Output of a DFT surrogate for real and hypothetical materials (not calculations)

ML-r2SCAN+rVV10 gives triclinic C16H10FNO2 [P-1, triclinic] a valence-band hole effective mass of 8.2 m_e.